Estimates, from a fitted model

# ML-estimated mean atomic volume [Å³]; ML-estimated room-temperature thermal conductivity [W/(m K)]; ML-estimated melting point T_m [kelvins]
GeNaO₅V is 12.02 3.31 1131
KAlNa4C4O10 is 12.32 1.71 966
Cl₁₁N₃P₄ is 25.8 1.51 304
O₈SrTi₂ is 13.48 1.93 1198
KS₃Sb is 27.4 1.25 739
Cl₁₁H₂MnNa₆P is 22.1 0.87 600
LiH₆C₃SeO₆ is 10.02 1.69 462
O₈Si₂Sr₂Ta (P4bm) is 13.63 1.72 1965
InAsH₉C₃Cl₃O is 13.99 1.16 395
Ge₂In₂Sr is 26.5 2.85 972
BrINa₉O₇Te is 17.07 1.47 1185
BrCl5 is 28.7 0.97 189
As₂Cu₂NbSe₈ is 23.6 0.92 842
Cd₄Co₃GdO₁₂ is 11.65 2.26 1364
CeFeGe is 20.1 2.90 1543
Ge₂PdSr is 21.2 17.8 1268
Ba₂TbNbCe₀.₀₁₇₁Sm₀.₀₀₀₉O₆.₀₄ is 15.21 2.47 2648
AsGaSe₅Sn₃ is 26.1 0.79 881
RbHfS2 is 23.3 12.5 1734
CsF₄Na₂NiO₃P is 14.34 1.51 1141
CuBH6N2O4F5 (C2/c) is 9.97 1.63 464
Ti₀.₉Nb₀.₁O₀.₀₀₁₈ is 17.54 11.7 1640
NH2 is 7.92 4.27 254
Br₄MoO is 27.8 1.06 444